{"formula": "Ir₃Zr/HfO₂ interface", "xc": "ML-r²SCAN", "remark": "a learned potential made the glass", "work of separation W_sep without relaxation [J/m²]": 2.96}
{"formula": "Zr₃Mo/Al₂O₃ interface", "xc": "ML-r²SCAN", "remark": "a learned potential made the glass", "work of separation W_sep without relaxation [J/m²]": 3.52}
{"formula": "crystalline Mg₃V/HfSiO₄ interface, interfacial oxygen 4.5 nm⁻²", "xc": "ML-r²SCAN", "remark": "a learned potential made the glass", "work of separation W_sep without relaxation [J/m²]": 1.97}
{"formula": "largely disordered AlHf/Al₂O₃ interface, interfacial oxygen 7 nm⁻²", "xc": "ML-r²SCAN", "remark": "a learned potential made the glass", "work of separation W_sep without relaxation [J/m²]": 2.50}
{"formula": "crystalline TiTa/HfO₂ interface", "xc": "ML-r²SCAN", "remark": "a learned potential made the glass", "work of separation W_sep without relaxation [J/m²]": 3.88}
{"formula": "Sr₃Nb/SiO₂ interface", "xc": "ML-r²SCAN", "remark": "a learned potential made the glass", "work of separation W_sep without relaxation [J/m²]": 2.99}
{"formula": "Cd₃Be/Al₂O₃ interface", "xc": "ML-r²SCAN", "remark": "a learned potential made the glass", "work of separation W_sep without relaxation [J/m²]": 0.99}
{"formula": "IrZn/ZrO₂ interface", "xc": "ML-r²SCAN", "remark": "a learned potential made the glass", "work of separation W_sep without relaxation [J/m²]": 1.44}
{"formula": "Os3Mo on amorphous HfO2", "xc": "ML-r²SCAN", "remark": "a learned potential made the glass", "work of separation W_sep without relaxation [J/m²]": 2.53}
{"formula": "Tc3Ti on amorphous HfO2", "xc": "ML-r²SCAN", "remark": "a learned potential made the glass", "work of separation W_sep without relaxation [J/m²]": 3.01}
{"formula": "Y3Ru on amorphous Al2O3", "xc": "ML-r²SCAN", "remark": "a learned potential made the glass", "work of separation W_sep without relaxation [J/m²]": 3.28}
{"formula": "largely disordered W₃Pt/ZrO₂ interface", "xc": "ML-r²SCAN", "remark": "a learned potential made the glass", "work of separation W_sep without relaxation [J/m²]": 3.32}
{"formula": "crystalline W₃RhC₄/Al₂O₃ interface", "xc": "ML-r²SCAN", "remark": "a learned potential made the glass", "work of separation W_sep without relaxation [J/m²]": 1.04}
{"formula": "FeZn on amorphous ZrO2", "xc": "ML-r²SCAN", "remark": "a learned potential made the glass", "work of separation W_sep without relaxation [J/m²]": 0.98}
{"formula": "ZrNi on amorphous SiO2", "xc": "ML-r²SCAN", "remark": "a learned potential made the glass", "work of separation W_sep without relaxation [J/m²]": 2.23}
{"formula": "IrAg/Al₂O₃ interface", "xc": "ML-r²SCAN", "remark": "a learned potential made the glass", "work of separation W_sep without relaxation [J/m²]": 0.67}
{"formula": "BaRh/Al₂O₃ interface", "xc": "ML-r²SCAN", "remark": "a learned potential made the glass", "work of separation W_sep without relaxation [J/m²]": 1.73}
{"formula": "crystalline Zr3Tl on amorphous HfO2", "xc": "ML-r²SCAN", "remark": "a learned potential made the glass", "work of separation W_sep without relaxation [J/m²]": 3.42}
{"formula": "crystalline Pt₃W/HfO₂ interface, interfacial oxygen 2 nm⁻²", "xc": "ML-r²SCAN", "remark": "a learned potential made the glass", "work of separation W_sep without relaxation [J/m²]": 2.65}
{"formula": "largely disordered AlW/Al₂O₃ interface, interfacial oxygen 4.5 nm⁻²", "xc": "ML-r²SCAN", "remark": "a learned potential made the glass", "work of separation W_sep without relaxation [J/m²]": 2.48}
{"formula": "Nb₃Si/HfSiO₄ interface, interfacial oxygen 7 nm⁻²", "xc": "ML-r²SCAN", "remark": "a learned potential made the glass", "work of separation W_sep without relaxation [J/m²]": 1.70}
{"formula": "PbIr on amorphous HfO2", "xc": "ML-r²SCAN", "remark": "a learned potential made the glass", "work of separation W_sep without relaxation [J/m²]": 0.25}
{"formula": "Ta3Ti on amorphous Al2O3 with 7 O/nm² between them", "xc": "ML-r²SCAN", "remark": "a learned potential made the glass", "work of separation W_sep without relaxation [J/m²]": 2.07}
{"formula": "ZnFe on amorphous ZrO2", "xc": "ML-r²SCAN", "remark": "a learned potential made the glass", "work of separation W_sep without relaxation [J/m²]": 0.95}
{"formula": "crystalline BiTiN₂/HfSiO₄ interface", "xc": "ML-r²SCAN", "remark": "a learned potential made the glass", "work of separation W_sep without relaxation [J/m²]": 0.87}
{"formula": "crystalline Al₃IrN₄/Al₂O₃ interface", "xc": "ML-r²SCAN", "remark": "a learned potential made the glass", "work of separation W_sep without relaxation [J/m²]": 2.26}
{"formula": "largely disordered Al₃Ir/HfO₂ interface, interfacial oxygen 4.5 nm⁻²", "xc": "ML-r²SCAN", "remark": "a learned potential made the glass", "work of separation W_sep without relaxation [J/m²]": 3.51}
{"formula": "SnTa/Al₂O₃ interface", "xc": "ML-r²SCAN", "remark": "a learned potential made the glass", "work of separation W_sep without relaxation [J/m²]": 0.40}
{"formula": "La/Al₂O₃ interface, interfacial oxygen 4.5 nm⁻²", "xc": "ML-r²SCAN", "remark": "a learned potential made the glass", "work of separation W_sep without relaxation [J/m²]": 3.19}
{"formula": "Lu₃Si/SiO₂ interface", "xc": "ML-r²SCAN", "remark": "a learned potential made the glass", "work of separation W_sep without relaxation [J/m²]": 3.10}
{"formula": "FePt/HfO₂ interface", "xc": "ML-r²SCAN", "remark": "a learned potential made the glass", "work of separation W_sep without relaxation [J/m²]": 1.86}
{"formula": "Ti₃Zr/Al₂O₃ interface", "xc": "ML-r²SCAN", "remark": "a learned potential made the glass", "work of separation W_sep without relaxation [J/m²]": 4.03}